Estimates for ideal, clean interfaces

crystal, functional, remark, W_sep [J/m²]
Be(0001) on AlSb(111)A, surrogate r2SCAN+rVV10, this method failed a lab check: work of separation, 1.09
cubic TaN(100) on ZnTe(100), surrogate r2SCAN+rVV10, this method failed a lab check: work of separation, 1.16
SmSF(001) on Sm2O2S(01-11), surrogate r2SCAN+rVV10, -, 0.99
TbMg(111) on Nb3Si2(110), surrogate r2SCAN+rVV10, -, 2.98
PdAs2(100) on LaSe(100), surrogate r2SCAN+rVV10, -, 2.07
CaF2(110) on Cu3TaSe4(110), surrogate r2SCAN+rVV10, -, 0.56
P-3m1 MgBr2(0001) on R-3m Sb2Te3(0001), surrogate r2SCAN+rVV10, -, 0.2
Ta5Ge3(101) on VH2(111), surrogate r2SCAN+rVV10, -, 2.95
Rb2S3(110) on Cu2MgSiSe4(010), surrogate r2SCAN+rVV10, -, 0.43
PbS(111) on HfSe2(0001), surrogate r2SCAN+rVV10, -, 0.24
ScNi2(111) on Dy(10-11), surrogate r2SCAN+rVV10, -, 3.22
BeTe(100) on BaTe2(101), surrogate r2SCAN+rVV10, -, 0.84
Fe3Al2Si4(010) on Hf(10-11), surrogate r2SCAN+rVV10, -, 3.97
Cs2GeF6(111) on SrAl4O7(100), surrogate r2SCAN+rVV10, -, 0.47
C2/m BiSe2(100) on Fm-3m RbBr(110), surrogate r2SCAN+rVV10, -, 0.36
AgMg(110) on a ZrC(001) substrate, surrogate r2SCAN+rVV10, "this method has passed no lab check, and failed one on pairs that react", 1.57